The numbers that follow are not calculations or measurements: all are machine-learned estimates of what the specified method would give. Some random noise has been added.

For N on the Ge sublattice at the Ge(111) face beneath a layer of Hf5Si3 (remark: an idealized interface), the segregation energy per dopant atom at the surrogate r2SCAN level of theory is -4.8 eV.
The surrogate r2SCAN value of the bulk-to-interface transfer energy (dopant energy at the best interface site minus that in the semiconductor) for interstitial Ni where PtIn2 meets Si(001) (remark: an idealized interface) is -1.0 eV.
Using surrogate r2SCAN, we find that the interfacial dopant segregation energy for the Sc_i defect at the junction of MoSi2 and Ge(001) (remark: an idealized interface) is -2.5 eV.
Surrogate r2SCAN puts the segregation energy (final minus initial energy as the dopant leaves the semiconductor interior for the best interface site) for the Te_Ge substitutional defect in the interfacial region of Y/Ge(001) (remark: an idealized interface) at -3.2 eV.
Surrogate r2SCAN dopant segregation energy (positive if the dopant prefers the semiconductor interior to every interface site) for the Nb interstitial at an interface site in the HfW2/Si(110) stack (remark: an idealized interface): about -2.07 eV.
For a system consisting of substitutional Ga on the Si site at the boundary between Si(001) and a film of Cr3Si (remark: an idealized interface), the surrogate r2SCAN interface segregation energy (referenced to the dopant inside the semiconductor, negative if the best interface site attracts it) is about -1.2 eV.
Result for interstitial Cl at the interface between HfGe2 (C49) and Si(110) (remark: an idealized interface), surrogate r2SCAN level, segregation energy (negative when the best interface site is more stable than a site inside the semiconductor): -3.5 eV.
With the surrogate r2SCAN functional, the best-site segregation energy for interstitial O where amorphous Al2Hf2O7 meets Si(001) (remark: an idealized interface; a learned potential made the glass) works out to -1.4 eV.
The surrogate r2SCAN result for the interface segregation energy of the Fe interstitial at the CoSi/Si(110) interface (remark: an idealized interface) is about -2.42 eV.
We report the surrogate r2SCAN solute segregation energy (energy with the dopant at its preferred interface site less that with it in the semiconductor) for the W_i defect sitting between the Pt7Cu film and the SiGe(110) surface (remark: an idealized interface) as -2.5 eV.
The segregation energy (energy change on moving the dopant from inside the semiconductor to its most stable interface site) that surrogate r2SCAN assigns to the Nb interstitial in the interfacial region of Y/Si(111) (remark: an idealized interface) is about -1.0 eV.
What does surrogate r2SCAN give for the segregation energy of a single B atom replacing Si at the Si(001) face beneath a layer of TaAl3 (relaxed from COD 4312726) (remark: an idealized interface)? about -0.9 eV.
For reference, the surrogate r2SCAN segregation energy per atom (most stable interface position minus a position inside the semiconductor) for a single O interstitial where CaGe meets Si(001) (remark: an idealized interface) is -2.35 eV.
Note on amorphous Hf0.7Ga0.3O1.85 on SiGe3(001) with the Nb interstitial at the interface (remark: an idealized interface; a learned potential made the glass): segregation energy per atom (most stable interface position minus a position inside the semiconductor) with surrogate r2SCAN is -1.7 eV.
The surrogate r2SCAN functional places the dopant segregation energy (best interface site relative to the semiconductor interior, negative if the interface is preferred) for W on Ge(111) with an interstitial Li atom at the interface (remark: an idealized interface) at about -0.90 eV.
The surrogate r2SCAN interfacial segregation energy for the Mg_Si substitutional defect where ScNiSi meets Si(001) (remark: an idealized interface) is -3.08 eV.
The surrogate r2SCAN functional places the interfacial dopant segregation energy for the H interstitial at the buried interface of Ti3Pt5-covered Si(111) (remark: an idealized interface) at -1.0 eV.
Note on an extra Fe atom between lattice sites at the interface of Ge(110) with an overlayer of CaSi (remark: an idealized interface): dopant segregation energy (positive if the dopant prefers the semiconductor interior to every interface site) with surrogate r2SCAN is -1.5 eV.
